Machine-learning estimates, not calculations

film of Ca₄Al₆O₁₃(100) on BaO(100) / ML-r2SCAN+rVV10 / interface separation energy: 1.3 J m⁻²
film of TiAl(110) on CuGaSe₂(110) / ML-r2SCAN+rVV10 (remark: this method failed a lab check: work of separation) / interface separation energy: 1.7 J m⁻²
film of MgB₂(101̄0) on ScPt(110) / ML-r2SCAN+rVV10 / interface separation energy: 3.4 J m⁻²
P6/mmm TaB2(10-11) on Fm-3m NaI(100) / ML-r2SCAN+rVV10 (remark: this method failed a lab check: work of separation) / interface separation energy: 0.4 J m⁻²